Output of a DFT surrogate for materials that may not exist.

Compound; Space group; Method; Remark; Predicted electronic band gap [eV]
monoclinic K4Ti4OI12; Cm, #8; ML-r2SCAN+U; -; 1.14
rhombohedral Ca7Y21Ag14PdS5; R-3m, #166; ML-r²SCAN; -; 0.00
monoclinic Y2CoVN4; P21, #4; ML-r²SCAN; -; 0.11
LaTaNb2O6; C2221; ML-r²SCAN; -; 1.55
Sc5Mn6Si; Immm; ML-r²SCAN; -; 0.00
orthorhombic La2NiIr2; Immm, #71; ML-r²SCAN; -; 0.00
orthorhombic YRh6Si5; Immm, #71; ML-r²SCAN; -; 0.00
trigonal Re2B; P-3m1, #164; ML-r²SCAN; -; 0.00
tetragonal Na2Tl2MoO5; I-4, #82; ML-r²SCAN; -; 3.33
Sc2SiVO4; R-3m; ML-r²SCAN; -; 0.00
tetragonal Ta2NbRh; P42/mmc, #131; ML-GGA-PBEsol; -; 0.00
rhombohedral Zr6ZnGa2Si12Ni9; R-3, #148; ML-r²SCAN; -; 0.00
triclinic SrAg2SeS; P1, #1; ML-r²SCAN; -; 1.06
La3PrCr4N12; C2/c; ML-r²SCAN; 4f levels left out; 1.47
hexagonal Mg14CuGa; P-6m2, #187; ML-r²SCAN; -; 0.00
cubic Li2AgAl; F-43m, #216; ML-r²SCAN; -; 0.00